Estimated by a model fitted to DFT

{"compound": "orthorhombic Ca2Si(001) grown on ferroelectric orthorhombic HfO2(100)", "method": "ML-estimated r2SCAN+rVV10", "work of separation [J/m²]": 1.3}
{"compound": "cubic CoSi(100) grown on SiC(100) [F-43m]", "method": "ML-estimated r2SCAN+rVV10", "remark": "this method failed a lab check: work of separation", "work of separation [J/m²]": 4.94}